* Sr₄Zn₃Au (space group Pmm2, no. 25): ML-r2SCAN reflectivity at the bottom of the spectral dip 45 %
* LaMg₃(111) covered by Cr₂AlC(0001), fit 3: ML-r2SCAN+rVV10 Φ(film) − Φ(substrate) 1.5 eV
* CaMnAlZn (space group Cmmm, no. 65): ML-r2SCAN volume per atom 20 Å^3/atom
* TiZr₃Co₂ (space group Fmm2, no. 42): ML-r2SCAN energy span of the magnon dispersion 222 meV
* Mo(110) on PdSi(011) (MnP structure): ML-r2SCAN+rVV10 interlayer distance at the interface 1.9 Å
* Sr₃Ca₄Ni₄ (space group Immm, no. 71): ML-r2SCAN interband part of Im ε(ω) at a photon energy of 5 eV 2.2
* LaScB12 (space group P4/mmm): ML-r2SCAN energy of the lowest-lying plasmon 3 eV
* Ta(110) on Nb2C(0001) (anti-CdI2 structure): ML-r2SCAN+rVV10 (remark: this method failed a lab check) work of adhesion (lesser of the work of separation and twice the metal surface energy) 5 J/m2
* BaCaSeS (space group R3m, no. 160), temp. 300 K: ML-r2SCAN+rVV10 coherences' conductivity κ_C as a percentage of total lattice thermal conductivity 2
* Zn₂AsSi (space group F4̄3m, no. 216): ML-r2SCAN volume per atom 19 Å^3/atom
* Mg₂PdGa (space group P6₃/mmc, no. 194): ML-r2SCAN plasmonic figure of merit −ε′/ε″ at 633 nm 0.3
* AgRhF₄ (space group I4/mcm, no. 140): ML-r2SCAN shifted to the HSE06 gap index of refraction along c at a wavelength of 589 nm 2.1
* CaNi₂Ga₅ (space group Immm, no. 71): ML-r2SCAN 400–700 nm absorption cross section per volume of a sphere in water in the small-particle limit 16 μm²/μm³
* LaCo2GeB (space group I4mm): ML-r2SCAN interband part of Im ε(ω) at a photon energy of 0.5 eV 36
* Li(110)/WO₃(001) (monoclinic tungsten trioxide type): ML-r2SCAN+rVV10 (remark: this method failed a lab check) work of adhesion (lesser of the work of separation and twice the metal surface energy) 1.1 J/m2
* La₂SnSe₂S₃ (space group Pnma, no. 62), (011)-oriented surface, from the bulk band edges: ML-HSE06 electron affinity 4.0 eV